Estimated by a model fitted to DFT

Calculations on the In-Ga pair (In_{Zr}–Ga_{Zr}) in monoclinic O₂Zr (P2₁/c) with estimated HSE06 (remark: shallow levels aren't counted) yield a charge-state transition level (+1/0) referenced to the VBM of 0.42 eV.
Calculations on the Ni-H pair (Niᵢ–H_{Si}) in zinc blende Si₀.₅Ge₀.₅ (alloy with ordered site occupancy) with ML-HSE06 (remark: shallow levels aren't counted) yield a charge-state transition level (-1/-2) referenced to the VBM of 0.56 eV.